Surrogate-model predictions

GaF3(10-14) covered by RuB2(001) | ML-r2SCAN+rVV10 (remark: this method failed a lab check: work of separation) | work of separation: 1.1 J/m²
Cu(001)/YB2(10−11) | ML-r2SCAN+rVV10 (remark: this method has passed no lab check, and failed one on pairs that react) | work of separation: 2.9 J/m²
NaH(100) covered by HfSiS(001) | ML-r2SCAN+rVV10 (remark: this method failed a lab check: work of separation) | work of separation: 0.3 J/m²
P4/mmm PdHg(111) on Fm-3m Th(100) | ML-r2SCAN+rVV10 | work of separation: 3.2 J/m²
Mo2C(111) covered by TaAs(001) | ML-r2SCAN+rVV10 | work of separation: 4.6 J/m²
Ta2Se(001) covered by DyH2(110) | ML-r2SCAN+rVV10 | work of separation: 0.9 J/m²
Ge(110) covered by NbP(101) | ML-r2SCAN+rVV10 (remark: this method failed a lab check: work of separation) | work of separation: 2.1 J/m²
ZnPdF6(0001) covered by AgCd2GaS4(010) | ML-r2SCAN+rVV10 | work of separation: 1 J/m²